Estimates, from a fitted model

For each compound: ML-estimated a-axis lattice constant [angstroms]; ML-estimated Debye temperature [K]
RbFe (Fm-3m) 5.817, 120
tetragonal K₃Ni₀.₂₅Co₀.₇₅O₂ (P4₁2₁2, no. 92) 7.50, 258
hexagonal Al₂Mo₆O₆ (P6₃/m, no. 176) 8.12, 430
rhombohedral Rb₆Be₄Si₆Te₁₉ (R-3, no. 148) 10.57, 149
tetragonal SrNiAl₃Ge (I4/mmm, no. 139) 4.732, 382
tetragonal ordered CsAl₀.₅In₀.₅Se₂ (I-4, no. 82) 9.56, 142
cubic LuF₂ (Fm-3m, no. 225) 5.481, 291
hexagonal LaZnCu (P-62m, no. 189) 6.85, 205
cubic Yb₇Ce₁₉Cu₈ (Fm-3m, no. 225) 9.85, 142
Mg1.4Ca0.6Zr4N (Fd-3m) 8.82, 355
trigonal As₂AuPd₂Yb (P-3m1, no. 164) 4.503, 181
cubic Ta₀.₃₃₅Nb₀.₃₃₅Hf₀.₁₁Zr₀.₁₁P₀.₁₀₈₉Sb₀.₀₀₁₁ (Im-3m, no. 229) 6.92, 286
VIF12 (Pa-3) 8.40, 200
hexagonal CsIn₉Pd₂ (P6/mmm, no. 191) 8.73, 178
hexagonal YCu₆As₆ (P6/mmm, no. 191) 7.85, 285
hexagonal Mn₂.₉₁₀₆Ce₀.₀₂₉₄Ge (P6₃/mmc, no. 194) 5.465, 383
KGdO2 (R-3m) 3.533, 374
rhombohedral La₂TeRu₂ (R-3m, no. 166) 5.432, 188
hexagonal Tb₂.₉Sm₀.₁Fe₀.₁Ga₁.₆S₇ (P6₃, no. 173) 10.42, 286
tetragonal NdNb₂Si₂ (I4/mmm, no. 139) 4.386, 390
cubic AgCdSnPbBiTe₅ (Fm-3m, no. 225) 5.869, 158
hexagonal KZnAs₃O₉ (P-6c2, no. 188) 7.40, 371
rhombohedral Ca₃NiIrO₆ (R-3c, no. 167) 9.63, 386
hexagonal NaCPt₃ (P6/mmm, no. 191) 4.939, 232
tetragonal K₂Mg₀.₉₈Ag₀.₀₂V₂O₇ (P4₂/mnm, no. 136) 8.24, 353
cubic CoPtBi₆ (Im-3, no. 204) 9.21, 126
tetragonal PrCu₂O₄ (I4/mmm, no. 139) 5.652, 414
tetragonal Sc₂Mn₀.₉₄Cr₀.₀₆B₂Rh₅ (P4/mbm, no. 127) 9.62, 389
hexagonal YCdIn (P6₃mc, no. 186) 6.64, 267
cubic Li₂NiSn (Fm-3m, no. 225) 6.31, 335
HfAl1.85Zn1.15 (Pm-3m) 3.877, 409
trigonal CaHgO₂ (P3₂21, no. 154) 3.576, 223